amorphous As49Al34Y17 oxide; ML-HSE (remark: a learned potential made the glass); predicted E_g including tail states: 4.90 eV
amorphous Al63Si32Mg5 oxide; ML-HSE (remark: a learned potential made the glass); predicted E_g including tail states: 5.46 eV
a-GeTeSe (atomic ratio Ge:Te:Se = 33:20:47); ML-r²SCAN+D3 (remark: a learned potential made the glass); predicted electronic band gap ignoring tail states: 1.31 eV
a-SiSbSeS (atomic ratio Si:Sb:Se:S = 12:17:56:15); ML-r²SCAN+D3 (remark: a learned potential made the glass); predicted electronic band gap ignoring tail states: 1.65 eV
a-GeSbSe (atomic ratio Ge:Sb:Se = 9:43:48); ML-HSE (remark: a learned potential made the glass); predicted electronic band gap ignoring tail states: 1.59 eV
amorphous S11Se89; ML-HSE (remark: a learned potential made the glass); predicted electronic band gap ignoring tail states: 2.30 eV
amorphous Ga26Te59As15; ML-r²SCAN+D3 (remark: a learned potential made the glass); predicted electronic band gap ignoring tail states: 1.12 eV
a-GaAsTeSe (atomic ratio Ga:As:Te:Se = 6:23:52:19); ML-r²SCAN+D3 (remark: a learned potential made the glass); predicted electronic band gap ignoring tail states: 1.06 eV
a-GeAsS (atomic ratio Ge:As:S = 15:43:42); ML-r²SCAN+D3 (remark: a learned potential made the glass); predicted electronic band gap ignoring tail states: 1.76 eV
a-AlGe (atomic ratio Al:Ge = 34:66); ML-r²SCAN+D3 (remark: a learned potential made the glass); predicted electronic band gap ignoring tail states: 1.81 eV
amorphous Co51Si39Y10 oxide; ML-r²SCAN (remark: a learned potential made the glass); predicted E_g including tail states: 3.02 eV
a-Al–Si–O–N (23.6 at.% Al, 16.4 at.% Si, 43.1 at.% O and 16.8 at.% N); ML-r²SCAN (remark: a learned potential made the glass); predicted E_g including tail states: 3.46 eV